Surrogate-model predictions (not simulated directly).

1. triclinic C7H5BF2O3 [P-1]: ML-r2SCAN meta-GGA average linear thermal expansion coefficient at 300 K 21.2 10⁻⁶/K
2. triclinic Mn12Ba2S8O3 [P-1]: ML-HSE06 hybrid DFT estimated band gap Eg 1.41 eV
3. Pd host with Au solute at T = 400 K: ML-r2SCAN meta-GGA grain-boundary segregation free energy ΔG_seg -0.18 eV
4. a-Si0.7Zr0.3O1.45N0.36 in contact with 4H-SiC: ML-r²SCAN with hybrid band edges (remark: a learned potential made the glass; this method failed a lab check) CBO (Si0.7Zr0.3O1.45N0.36 minus 4H-SiC) 1.54 eV
5. In2BiSe2S2Br [P21/c], (100) surface: ML-r²SCAN+rVV10 ionization potential (IP) 6.55 eV
6. Bi2Se3(0001)/IrAs3(110): ML-r²SCAN+rVV10 with HSE06 band edges VBM of Bi2Se3 relative to IrAs3 -1.22 eV
7. orthorhombic Zn3HgSe4 [Pmn2_1]: ML-r²SCAN+rVV10 bulk elastic modulus 63 GPa
8. 1L antimonene/Ga(010): ML-r²SCAN+rVV10 with HSE06 band edges (remark: this method failed a lab check) Ec − EF at the interface 0.78 eV
9. monoclinic Al7Ga2W2 [C2/m]: ML-r2SCAN meta-GGA formation energy per atom -0.08 eV/atom
10. NbNi3 on c-BN(001): ML-r²SCAN with HSE06 band edges (remark: this method failed a lab check) Ec − EF at the interface 3.50 eV
11. Ir(111)–Ca-terminated orthorhombic perovskite-structured CaSnO3(010) interface: ML-r²SCAN+rVV10 with HSE06 band edges Ec − EF at the interface 1.00 eV
12. tetragonal CdZrBa2TeSe5 [I-4]: ML-r²SCAN+rVV10 formation energy per atom -1.50 eV/atom
13. triclinic Co2Ti3VNp6O24 [P1]: ML-HSE06 hybrid DFT estimated band gap Eg 2.26 eV
14. cubic NiBaO3 (2 1 0) surface [Pm-3m]: ML-r²SCAN+rVV10 work function φ 4.45 eV
15. monoclinic HfZn2K2SeS4 [C2/c], selenium antisite on the potassium site (SeK): ML-r²SCAN+rVV10 with HSE06 band edges (remark: further charges may be stable) (0/−) charge transition level above the VBM 0.79 eV
16. monoclinic CdMgO2 [Cm], selenium replacing oxygen (SeO), in the growth regime where the defect forms most readily: ML-r²SCAN with HSE06 band edges (remark: further charges may be stable) ΔHf (EF = E_VBM + Eg/2) 1.29 eV